Values estimated by a neural network for known or invented materials.

Crystal; Symmetry; Theory; Magnitude of the spin polarisation of the Fermi-level density of states [%]
W23OsRh48; Pm; ML-r²SCAN+rVV10; 2.0